A fitted model's guesses for possibly hypothetical materials:

Task: estimate the ML-r²SCAN+rVV10, from the Fermi surface result for IrO(NO$_3$)$_2$ in P2$_1$/m, no. 11.
Answer: mean plasma frequency 1.08 eV